Surrogate-model predictions

At the estimated r2SCAN+rVV10 level, P41212 Ti5Si4(101) on P3221 CaIr2P2(10-10) (remark: this method failed a lab check: work of separation) shows a work of separation of 2.62 J/m². At the estimated r2SCAN+rVV10 level, a Co2MnGa(110) (Fm-3m)/strontium titanate (100) (Pm-3m) junction (remark: this method failed a lab check: work of separation) shows a work of separation of 1.93 J/m². At the estimated r2SCAN+rVV10 level, a scandium diboride (11-20) (P6/mmm)/SrGa4(103) (I4/mmm) junction shows a work of separation of 2.31 J/m². At the estimated r2SCAN+rVV10 level, P4/mmm TiAl(101) on I4/m Ti5Se4(110) shows a work of separation of 1.73 J/m². At the estimated r2SCAN+rVV10 level, a cadmium(0001)/rock salt-type titanium carbide (110) stack (remark: this method has passed no lab check, and failed one on pairs that react) shows a work of separation of 2.13 J/m². At the estimated r2SCAN+rVV10 level, a beryllium oxide (11-20) (P6_3mc)/RbNdS2(10-14) (R-3m) junction shows a work of separation of 0.53 J/m². According to estimated r2SCAN+rVV10, R-3m RbDyO2(10-14) on F-43m BeS(110) has a work of separation of 0.87 J/m². According to estimated r2SCAN+rVV10, a Co2AlSi2(11-20) (P-3m1)/Ca3SiO(001) (Pnma) junction (remark: this method failed a lab check: work of separation) has a work of separation of 1.63 J/m². At the estimated r2SCAN+rVV10 level, a barium stannate (100) (Pm-3m)/calcium peroxide (001) (I4/mmm) junction shows a work of separation of 0.95 J/m². At the estimated r2SCAN+rVV10 level, a niobium(110) (Im-3m)/RbErS2(0001) (R-3m) junction (remark: this method failed a lab check: work of separation) shows a work of separation of 0.27 J/m². According to estimated r2SCAN+rVV10, P4/mmm FePt(101) on P-6m2 MoP(10-10) has a work of separation of 3.37 J/m². According to estimated r2SCAN+rVV10, CuPd(110) on VSi2(11−21) (C40 structure) (remark: this method has passed no lab check, and failed one on pairs that react) has a work of separation of 3.52 J/m². According to estimated r2SCAN+rVV10, an iron platinum (001) (P4/mmm)/Nb4N5(001) (I4/m) junction has a work of separation of 2.86 J/m². At the estimated r2SCAN+rVV10 level, P63/mmc Dy(0001) on Fm-3m LiI(100) (remark: this method failed a lab check: work of separation) shows a work of separation of 0.55 J/m². According to estimated r2SCAN+rVV10, a Ba2BiSbO6(0001) (R-3)/sodium peroxide (0001) (P-62m) junction has a work of separation of 1.25 J/m². At the estimated r2SCAN+rVV10 level, a calcium manganite (010) (Pnma)/beryllium selenide (100) (F-43m) junction shows a work of separation of 2.13 J/m². At the estimated r2SCAN+rVV10 level, a Co2AlSi2(11-20) (P-3m1)/platinum digermanide (101) (Pnnm) junction shows a work of separation of 2.42 J/m². At the estimated r2SCAN+rVV10 level, a ruthenium aluminide (111) (Pm-3m)/beryllium oxide (11-20) (P6_3mc) junction (remark: this method failed a lab check: work of separation) shows a work of separation of 1.12 J/m². At the estimated r2SCAN+rVV10 level, an Ir4Si5(10-1) (P2_1/m)/CaZn2As2(0001) (P-3m1) junction (remark: this method failed a lab check: work of separation) shows a work of separation of 1.55 J/m². At the estimated r2SCAN+rVV10 level, a germanium telluride (100) (Fm-3m)/zinc sulfide (100) (F-43m) junction shows a work of separation of 0.46 J/m². At the estimated r2SCAN+rVV10 level, P63/mmc Tc(0001) on P21/m Pt6Si5(001) shows a work of separation of 4.18 J/m². According to estimated r2SCAN+rVV10, Fm-3m TaN(100) on I-42m Cu2CdSnTe4(001) (remark: this method failed a lab check: work of separation) has a work of separation of 1.15 J/m². According to estimated r2SCAN+rVV10, a molybdenum dioxide (010) (P2_1/c)/MgPdF6(0001) (R-3) junction (remark: this method failed a lab check: work of separation) has a work of separation of 0.68 J/m². At the estimated r2SCAN+rVV10 level, Ca(111) on N-ended TaN(11−21) (ε-TaN structure) (remark: this method has passed no lab check, and failed one on pairs that react) shows a work of separation of 2.64 J/m².